Sr2YVO6 [C2/m] by ML-HSE06 → sub-gap reflectivity R 0.134
palmierite-type Ba$_{3}$(PO$_{4}$)$_{2}$ by ML-HSE06 → sub-gap reflectivity R 0.073
HfTiO$_{4}$ [P1] by ML-HSE06 → sub-gap reflectivity R 0.142
BiTaO$_{4}$ [I4$_{1}$/a] by ML-HSE06 → sub-gap reflectivity R 0.149